Rough figures, taken from calculations and perturbed at random.

For substitutional N on the O site neighboring a La vacancy defect in rhombohedral perovskite lanthanum aluminate, we find the approximate HSE06 hybrid DFT binding energy E_b (N_O[3+] + v_La[0] → (N_O-v_La)[3+], positive = bound) to be 4.2 eV.
Approximate r2SCAN meta-GGA | substitutional F on the O site neighboring the N interstitial in monoclinic hafnium oxide (remark: F_O–N_i can rearrange into a lower defect; N_i can rearrange into a lower defect) | binding energy E_b (F_O[+] + N_i[2+] → (F_O-N_i)[3+], positive = bound) | about -0.59 eV
Within approximate HSE06 hybrid DFT, the binding energy E_b (N_O[-] + Sc_Hf[-] → (N_O-Sc_Hf)[2-], positive = bound) for N on O's site next to Sc on Hf's site in HfO2 (Pca21) comes to about -0.5 eV.
For As on Si's site next to Sb on Si's site in diamond cubic Si (Fd-3m), approximate HSE06 hybrid DFT gives the binding energy E_b (As_Si[+] + Sb_Si[+] + e⁻ → (As_Si-Sb_Si)[+], positive = bound) as -0.1 eV.
The approximate PBE0 result for the binding energy E_b (W_Hf[-] + v_O[2-] → (W_Hf-v_O)[3-], positive = bound) of substitutional W on the Hf site neighboring an O vacancy defect in baddeleyite-type hafnium oxide (remark: some electrons of W_Hf–v_O(-3) may be the host's own) is about 2.27 eV.
Q: What is the approximate HSE06 hybrid DFT binding energy E_b (Fermi level at the host's own trapped hole's level, positive = bound) for substitutional P on the Ge site neighboring an O vacancy defect in hexagonal germanium dioxide (remark: P_Ge–v_O(+3) has rearranged away from the named sites; P_Ge–v_O(+3) may not be converged)? A: -1.00 eV.
Approximate HSE06 hybrid DFT puts the binding energy E_b (Ga_Sn[-] + N_O[-] → (Ga_Sn-N_O)[2-], positive = bound) for substitutional Ga on the Sn site neighboring substitutional N on the O site in romarchite (tin monoxide) at about -0.29 eV.
For Al on In's site next to Zn on In's site in bixbyite In2O3 (Ia-3), we find the approximate HSE06 hybrid DFT binding energy E_b (Al_In[0] + Zn_In[0] → (Al_In-Zn_In)[0], positive = bound) to be about 0.4 eV.
The value we adopt for the approximate HSE06 hybrid DFT binding energy E_b (Fermi level at the conduction band minimum, positive = bound) of substitutional Sn on the In site neighboring substitutional W on the In site in IGZO (P2/m, alloy with ordered site occupancy) is about -0.68 eV.
Note on substitutional Mg on the Ti site neighboring substitutional Sc on the Ti site in tetragonal strontium titanate (remark: sensitive to the host's soft mode; the perfect host can distort, which the reference lacks; Mg_Ti–Sc_Ti(-1) has rearranged away from the named sites; the host may rearrange around Mg_Ti–Sc_Ti(-1); the host may rearrange around Mg_Ti(0)): binding energy E_b (Mg_Ti[0] + Sc_Ti[-] → (Mg_Ti-Sc_Ti)[-], positive = bound) with approximate r2SCAN meta-GGA is about -0.13 eV.
Turning to substitutional C on the Ga site neighboring substitutional F on the N site in wurtzite gallium nitride (P63mc), the approximate HSE06 hybrid DFT binding energy E_b (Fermi level at the valence band maximum, positive = bound) amounts to about 0.97 eV.
